# Learned estimates of DFT results for real and hypothetical materials (not first-principles results)

We ran ML-r2SCAN meta-GGA on K₈La₆DyMg₁₁ (Imm2) and found that its bulk modulus B is 15 GPa.